ML-HSE06 predicts that Pd2Mg2ZnF10 [C2/m, monoclinic] has an estimated bandgap energy of 3.73 eV. ML-r2SCAN gives N-P-Si glass (15 at.% P and 9 at.% Si, balance N) (remark: a learned potential made the glass) a mass density (ρ) of 3.07 g/cm^3. ML-r2SCAN+rVV10 gives a neutral missing Cs atom in Cs5U2S4IF8 [Immm, orthorhombic] (under cesium-rich conditions) a formation energy of 4.14 eV. ML-r2SCAN predicts that the (310) surface of BaSrTe4 [P4/nbm] has an ionization potential of 4.08 eV. ML-r2SCAN and r2SCAN+rVV10 gives Zn2In6Se5S3 [C2/c] a static dielectric constant κ of 13.3. ML-r2SCAN gives ZnN3 [Cmmm, orthorhombic] an estimated bandgap energy of 0.00 eV. ML-r2SCAN+rVV10 gives GaI2Cl [I4/mmm, tetragonal] a mh of 1.67 m₀. ML-r2SCAN predicts that the (211) surface of GdRe4Si2 [Pnnm] has a WF of 4.26 eV. ML-r2SCAN with HSE06 band edges gives a missing N atom in LiB5O2N4 [P-1, triclinic] (remark: further charges may be stable) a (-1/0) defect level above the top of the valence band of 4.46 eV. ML-HSE06 predicts that Li3Y4AgSe8 [R-3m] has an estimated bandgap energy of 2.25 eV. ML-r2SCAN with HSE06 band edges gives a missing B atom in MgGa(BO3)F2 [P63/m, hexagonal] (in the growth environment that most promotes this defect) (remark: further charges may be stable) a defect formation energy E^f for a mid-gap Fermi level of 5.69 eV. an ML model of a dielectric-dependent hybrid + SOC gives a β-Ga0.75Al1.25O3/β-In0.5Al1.5O3 heterostructure, (−201) orientation, at the in-plane lattice constant of β-Al0.25In0.25Ga1.5O3 (remark: this method failed a lab check) a band offset VBM(β-Al1.25Ga0.75O3) − VBM(β-Al1.5In0.5O3) of -0.14 eV.